Approximate values from a learned model for materials that may not exist (not calculations)

Compound & Space group & Case & Method & Surface energy [J/m^2] \\
\hline
Ca₃SnSi₂O₉ & P2₁/c, monoclinic & (0 1 0) surface & ML-r2SCAN & 1.16 \\
Pd₃PtS₄ (palladium platinum sulfide) & P4₂/m, tetragonal & (1 1 0) surface & ML-r2SCAN & 1.00 \\
NbAuB (niobium gold boride) & Cmcm, orthorhombic & (0 1 0) surface & ML-r2SCAN & 1.27 \\
Ag₂CaSnO₄ (silver calcium tin oxide) & Cmce, orthorhombic & (0 1 0) surface & ML-r2SCAN & 0.75 \\